Estimated by a model fitted to DFT

crystal, method, remark, W_sep [J/m²]
P-6m2 niobium nitride (10-10) deposited on Pm-3m scandium trialuminide (110), ML-predicted r²SCAN+rVV10, -, 2.87
Fm-3m LaH2(111) on P-3m1 Zr5Te6(11-20), ML-predicted r²SCAN+rVV10, -, 1.45
P6/mmm NbAu₂(11-20) deposited on I4/mcm pentamolybdenum trisilicide (110), ML-predicted r²SCAN+rVV10, -, 3.9
Cmcm HfSi2(010) on P4/nmm ZrSiSe(001), ML-predicted r²SCAN+rVV10, -, 2.05
Pm-3m LuMg(111) deposited on P-3m1 CaCd₂Sb₂(0001), ML-predicted r²SCAN+rVV10, this method failed a lab check: work of separation, 2.19
I-4 InPS₄(100) deposited on P2₁2₁2₁ barium germanate (001), ML-predicted r²SCAN+rVV10, -, 0.31
P2₁/c tricalcium tungstate (010) deposited on P-43m copper niobium sulfide (110), ML-predicted r²SCAN+rVV10, -, 1.13
R-3m thallium bismuth telluride (0001) deposited on Pnma YCuS₂(001), ML-predicted r²SCAN+rVV10, -, 0.36